Calculated results with some random noise added

Formula & Symmetry & Case & Theory & Remark & Result \\
\hline
monoclinic HfO2 & - & Mg occupying one Hf site paired with an interstitial Cu atom at nearest-neighbour distance & approximate HSE06 & - & 0/-1 ionization level above the VBM 2.89 eV \\
4H-SiC & - & complex of a Ga atom occupying a Si site and an extra, interstitial C atom & approximate HSE06 & - & binding energy (positive if they attract) (Fermi level at the conduction band's bottom) -0.14 eV \\
ZrO2 & P21/c & interstitial Ge atoms with charge 0, monoclinic & approximate r2SCAN & - & long-range migration barrier (within the (1 0 0) plane) 2.72 eV \\
α-quartz SiO2 & - & vacancy on the O sublattice next to the Mg_Si substitutional defect & approximate HSE06 & the host may rearrange around Mg_Si–v_O(+2); a lower state of Mg_Si–v_O(+2) may be missing; Mg_Si–v_O(+2) may not be converged; the host may rearrange around Mg_Si(0) & pair binding energy at total charge +2 3.05 eV \\
HfZrO4 & Pc & complex of fluorine in place of one oxygen atom and yttrium at a hafnium site, an ordered alloy & approximate HSE06 & - & binding energy of the 0 complex 0.46 eV \\
α-Al2O3 & - & Cl_O-N_O pair & approximate HSE06 & the host may rearrange around Cl_O–N_O(-2); at or just beyond a band edge in HSE06 & position of the 0/-2 level above the VBM 8.08 eV \\
wurtzite GaN & P63mc & vacant gallium site paired with a V_N vacancy & approximate HSE06 & a lower state of v_Ga–v_N(+2) may be missing & transition level for +2/+1 relative to the VBM 0.71 eV \\
alpha-quartz GeO2 & P3121 & Si on Ge's site next to a vacancy of O & approximate HSE06 & - & binding energy for all-neutral constituents -0.81 eV \\
rhombohedral LaAlO3 & - & interstitial C atoms [-2] & approximate HSE06 & - & kinetic barrier to long-range diffusion (in all three dimensions) 1.98 eV \\
InGaZnO4 & P2/m & F_O substitution paired with a Mg atom occupying a Zn site, an ordered alloy & approximate HSE06 & - & binding energy of the neutral pair 0.12 eV \\
silicon & - & In on Si's site next to Pt on Si's site & approximate HSE06 & - & energy gain upon In_Si(0) + Pt_Si(+1) → In_Si–Pt_Si(+1) 1.2 eV \\
bixbyite In2O3 & - & Mg on In's site next to Mo on In's site & approximate HSE06 & the host may rearrange around Mg_In(+1) & binding energy (positive if they attract) (Fermi level at the host's own trapped hole's level) -0.06 eV \\